{"compound": "interface between Y₅Ge₃ and BP (110)", "method": "ML-DFT-r2SCAN", "interfacial energy γ [J m⁻²]": 0.4}
{"compound": "KTaₓSb₁₋ₓO₃ (x = 0.75)/LaGaO₃ heterostructure (substrate: Ca₀.₅Pb₀.₅SnO₃(001))", "method": "an ML model of a dielectric-dependent hybrid with spin–orbit coupling", "remark": "this method failed a lab check", "CBM of LaGaO₃ relative to KTa₀.₇₅Sb₀.₂₅O₃ [eV]": 1.7}